Surrogate-model predictions

According to ML-estimated r2SCAN+rVV10, P63/mmc Sr(0001) on P63/mmc Tb(10-10) has a work of separation (WoS) of 1.16 J/m^2.

According to ML-estimated r2SCAN+rVV10, Ta(110) on NbB(010) (CrB structure) (remark: this method has passed no lab check, and failed one on pairs that react) has an interfacial cleavage energy of 4.76 J/m^2.

At the ML-estimated r2SCAN+rVV10 level, PdTe(0001) [P63/mmc]/TaSe3(10-1) [P21/m] shows a work of separation (WoS) of 0.7 J/m^2.

At the ML-estimated r2SCAN+rVV10 level, Fm-3m NdTe(100) on Fd-3m LaRh2(110) shows a work of separation (WoS) of 2.13 J/m^2.

At the ML-estimated r2SCAN+rVV10 level, TiSe(10-10) [P63/mmc]/Co2FeAl(110) [Fm-3m] shows a work of separation (WoS) of 2.28 J/m^2.

At the ML-estimated r2SCAN+rVV10 level, Co(111) [Fm-3m]/TaSi2(0001) [P6422] shows a work of separation (WoS) of 4.52 J/m^2.

At the ML-estimated r2SCAN+rVV10 level, Ir(111) [Fm-3m]/TaRuSb(110) [F-43m] (remark: this method failed a lab check: work of separation) shows a work of separation (WoS) of 4.38 J/m^2.

According to ML-estimated r2SCAN+rVV10, Nb(110) deposited on MoO3(100) (molybdite type) (remark: this method failed a lab check: a work of adhesion's change between two substrates) has an interfacial cleavage energy of 3.63 J/m^2.

According to ML-estimated r2SCAN+rVV10, Fm-3m YSe(100) on Fm-3m SrF2(111) (remark: this method failed a lab check: work of separation) has a work of separation (WoS) of 0.62 J/m^2.

At the ML-estimated r2SCAN+rVV10 level, Nb5B6(010) [Cmmm]/Ti5Si4(001) [P41212] shows a work of separation (WoS) of 4.3 J/m^2.

According to ML-estimated r2SCAN+rVV10, P4mm PbTiO3(210) on I-42d CdSnAs2(110) has a work of separation (WoS) of 0.87 J/m^2.

According to ML-estimated r2SCAN+rVV10, Cr3C(001) [Pnma]/TiAl3(112) [I4/mmm] has a work of separation (WoS) of 4.47 J/m^2.

According to ML-estimated r2SCAN+rVV10, Cr3C2(001) [Pnma]/GaAs(100) [F-43m] (remark: this method failed a lab check: work of separation) has a work of separation (WoS) of 2.68 J/m^2.

According to ML-estimated r2SCAN+rVV10, AuZn(110) [Pm-3m]/ZnSnSb2(110) [I-42d] (remark: this method failed a lab check: work of separation) has a work of separation (WoS) of 1.26 J/m^2.

According to ML-estimated r2SCAN+rVV10, GaPO4(0001) [P3121]/BaAgSb(0001) [P63/mmc] has a work of separation (WoS) of 2.16 J/m^2.

At the ML-estimated r2SCAN+rVV10 level, R-3c Zr3O(11-23) on F-43m GaAs(110) (remark: this method failed a lab check: work of separation) shows a work of separation (WoS) of 2.41 J/m^2.